Machine-learning estimates, not calculations

Within surrogate DFT-HSE06, a substitutional phosphorus impurity at the oxygen site adjacent to a substitutional tin impurity at the gallium site (P_O–Sn_Ga) in IGZO (space group P2/m) (compositionally ordered alloy) (remark: shallow levels aren't counted) is found to have a (+2/+1) charge transition level above the VBM of 1.47 eV.
Within ML-predicted DFT-HSE06, a substitutional rhenium impurity at the hafnium site adjacent to a substitutional silicon impurity at the hafnium site (Re_Hf–Si_Hf) in ordered Hf0.5Zr0.5O2 (space group Pc) (compositionally ordered alloy) is found to have a binding energy Eb for (Re_Hf–Si_Hf)⁺⁴ formed from Re_Hf⁺³ + Si_Hf⁺¹ (positive = bound) of 0.19 eV.
A substitutional arsenic impurity at the oxygen site adjacent to a substitutional germanium impurity at the aluminum site (As_O–Ge_Al) in alpha-alumina was studied in estimated DFT-HSE06, where its binding energy Eb for (As_O–Ge_Al)⁰ formed from As_O⁻¹ + Ge_Al⁺¹ (positive = bound) equals 1.66 eV.
Within ML-DFT-HSE06, a substitutional sodium impurity at the zinc site adjacent to a substitutional silicon impurity at the zinc site (Na_Zn–Si_Zn) in zinc-blende ZnS is found to have a binding energy Eb for Fermi energy at the conduction band edge (positive = bound) of 0.3 eV.
Within ML-DFT-HSE06, Be on Hf's site next to interstitial Cu in monoclinic HfO2 (space group P21/c) is found to have a binding energy Eb for Fermi energy at the conduction band edge (positive = bound) of 0.76 eV.
A substitutional arsenic impurity at the selenium site adjacent to a substitutional boron impurity at the tungsten site (As_Se–B_W) in 2H-tungsten diselenide was studied in ML-DFT-HSE06, where its binding energy Eb for (As_Se–B_W)⁻² formed from As_Se⁻¹ + B_W⁻¹ (positive = bound) equals -0.26 eV.
Within ML-predicted DFT-HSE06, a substitutional indium impurity at the boron site adjacent to fluorine in an interstitial position (In_B–F_i) in cubic boron arsenide is found to have a binding energy Eb for (In_B–F_i)⁻¹ formed from In_B⁰ + F_i⁻¹ (positive = bound) of 0.33 eV.
The chromium–vacancy pair moving on the nitrogen sublattice in rock-salt titanium nitride was studied in ML-DFT-r2SCAN, where its migration barrier equals 3.56 eV.
Na on Si's site next to interstitial Ni in ZrSiO4 (space group I41/amd) was studied in ML-DFT-HSE06 (remark: shallow levels aren't counted), where its (+2/+1) charge transition level above the VBM equals 0.85 eV.
Within ML-estimated DFT-HSE06, Zn on Mo's site next to interstitial Li in 2H-MoS2 (space group P63/mmc) is found to have a binding energy Eb for (Zn_Mo–Li_i)⁻² formed from Zn_Mo⁻³ + Li_i⁺¹ (positive = bound) of 1.46 eV.
Within ML-estimated DFT-HSE06, a substitutional carbon impurity at the silicon site adjacent to carbon in an interstitial position (C_Si–C_i) in zinc-blende Si0.5Ge0.5 (compositionally ordered alloy) is found to have a binding energy Eb for Fermi energy at mid-gap (positive = bound) of 1.35 eV.
A substitutional arsenic impurity at the oxygen site adjacent to interstitial gallium (As_O–Ga_i) in monoclinic gallium oxide was studied in ML-DFT-HSE06 (remark: shallow levels aren't counted), where its (+2/0) charge transition level above the VBM equals 4 eV.
Within surrogate DFT-HSE06, Ca on Si's site next to interstitial O in α-quartz SiO2 (space group P3221) (remark: shallow levels aren't counted) is found to have a (0/−1) charge transition level above the VBM of 2.66 eV.
Within ML-DFT-HSE06, Ca on In's site next to Si on In's site in zinc-blende InP (space group F-43m) is found to have a binding energy Eb for Fermi energy at the conduction band edge (positive = bound) of 0.41 eV.
Within estimated DFT-HSE06, As on O's site next to a vacancy of O in bixbyite In2O3 (space group Ia-3) (remark: shallow levels aren't counted) is found to have a (+7/+5) charge transition level above the VBM of 0.61 eV.
Within estimated DFT-r2SCAN, the selenium–vacancy pair moving on the oxygen sublattice in anatase titanium dioxide (doubly positive) is found to have a migration barrier of 2.16 eV.
Within surrogate DFT-HSE06, the nitrogen–vacancy pair moving on the tellurium sublattice in zinc-blende cadmium telluride (singly negative) is found to have a migration barrier of 1.94 eV.
A substitutional calcium impurity at the aluminum site adjacent to a substitutional lanthanum impurity at the aluminum site (Ca_Al–La_Al) in wurtzite aluminum nitride (space group P63mc) was studied in surrogate DFT-HSE06, where its binding energy Eb for Fermi energy at the conduction band edge (positive = bound) equals -0.03 eV.
Within surrogate DFT-HSE06, Au on Si's site next to Cl on C's site in 4H-SiC (space group P63mc) is found to have a binding energy Eb for (Au_Si–Cl_C)⁰ formed from Au_Si⁻² + Cl_C⁺² (positive = bound) of 4.02 eV.
Within ML-predicted DFT-HSE06, a substitutional tungsten impurity at the aluminum site adjacent to sodium in an interstitial position (W_Al–Na_i) in rhombohedral lanthanum aluminate (space group R-3c) is found to have a binding energy Eb for (W_Al–Na_i)⁻¹ formed from W_Al⁻¹ + Na_i⁺¹ + e⁻ (positive = bound) of 0.47 eV.
Silver at a substitutional site adjacent to yttrium at a substitutional site (Ag_Ge–Y_Ge) in diamond-cubic germanium was studied in surrogate DFT-HSE06, where its binding energy Eb for neutral defects (positive = bound) equals 0.95 eV.
A substitutional carbon impurity at the zinc site adjacent to a substitutional sodium impurity at the zinc site (C_Zn–Na_Zn) in sphalerite zinc telluride was studied in ML-estimated DFT-HSE06 (remark: shallow levels aren't counted), where its (+1/−1) charge transition level below the CBM equals 1.16 eV.
A substitutional magnesium impurity at the tungsten site adjacent to a substitutional selenium impurity at the sulfur site (Mg_W–Se_S) in 2H-tungsten disulfide (space group P63/mmc) was studied in ML-estimated DFT-HSE06, where its binding energy Eb for (Mg_W–Se_S)⁻² formed from Mg_W⁻² + Se_S⁰ (positive = bound) equals 0.05 eV.
Within surrogate DFT-HSE06, copper in an interstitial position adjacent to hydrogen in an interstitial position (Cu_i–H_i) in rutile tin dioxide (space group P42/mnm) is found to have a binding energy Eb for neutral defects (positive = bound) of 0.01 eV.
The calcium–vacancy pair moving on the boron sublattice in zinc-blende boron nitride (net charge -4) was studied in ML-DFT-r2SCAN, where its migration barrier equals 3.39 eV.
Within ML-DFT-HSE06, a substitutional chlorine impurity at the phosphorus site adjacent to a substitutional silicon impurity at the gallium site (Cl_P–Si_Ga) in zinc-blende gallium phosphide is found to have a binding energy Eb for Fermi energy at the valence band edge (positive = bound) of -1.02 eV.
Within ML-DFT-r2SCAN, the fluorine–vacancy pair moving on the oxygen sublattice in wurtzite beryllium oxide (triply positive) is found to have a migration barrier of 1.91 eV.
Within ML-estimated DFT-r2SCAN, silicon interstitial migration in rhombohedral yttrium oxyfluoride (net charge 0) is found to have a migration barrier of 1.42 eV.
Carbon interstitial migration in β-silicon nitride (doubly negative) was studied in ML-DFT-HSE06, where its migration barrier equals 1.08 eV.
Within surrogate DFT-HSE06, a substitutional hafnium impurity at the aluminum site adjacent to a substitutional silicon impurity at the aluminum site (Hf_Al–Si_Al) in zinc-blende aluminum arsenide (space group F-43m) (remark: shallow levels aren't counted) is found to have a (+2/+1) charge transition level above the VBM of 1.6 eV.
Mn migration by the interstitial mechanism in InGaAs2 (space group P-4m2) (ordered zinc-blende, charge 0) was studied in estimated DFT-r2SCAN, where its migration barrier equals 0.34 eV.
Within ML-estimated DFT-HSE06, fluorine at a substitutional site adjacent to lithium in an interstitial position (F_C–Li_i) in diamond (carbon) (remark: shallow levels aren't counted) is found to have a (0/−1) charge transition level above the VBM of 3.26 eV.